Estimated by a model fitted to DFT

compound & symmetry & case & method & binding energy (Fermi level at the host's own trapped hole's level) [eV] \\
\hline
HfO2 & Pca21 & Mg_Hf-S_O pair & ML-HSE06 & 2.07 \\